Machine-learning estimates, not calculations

sapphire (Al2O3), Na on Al's site next to a vacancy of O by ML-predicted HSE06 (remark: shallow levels aren't counted) -> transition level above valence band (-1/-2) 5.41 eV
β-Ga2O3 in C2/m, Te on O's site next to interstitial Li by ML-HSE06 (remark: shallow levels aren't counted) -> ε(+3/+1) referenced to the valence band edge 1.33 eV
ferroelectric orthorhombic HfO2, nearest-neighbour pair of a single Re atom replacing Hf and F substituting for O by surrogate HSE06 (remark: shallow levels aren't counted) -> thermodynamic charge transition level (+4/+3) from the valence band 1.97 eV
bromellite (BeO), O monovacancy immediately neighbouring Mo occupying one Be site by ML-HSE06 (remark: shallow levels aren't counted) -> transition level above valence band (-2/-3) 8.24 eV